| formula | symmetry | functional | colour CIELAB (L*) |
|---|---|---|---|
| tetragonal CaZn5Ga2Ni3Ru5 | P4/mmm | ML-DFT-r2SCAN | 78.3 |
| trigonal Ni2Te2MoW2S2 | P3m1 | ML-r²SCAN+rVV10 | 73.2 |
| tetragonal Se2Ni9In | P4/mmm | ML-DFT-r2SCAN | 82.8 |
| tetragonal NbVRh | P4mm | ML-DFT-r2SCAN | 83.0 |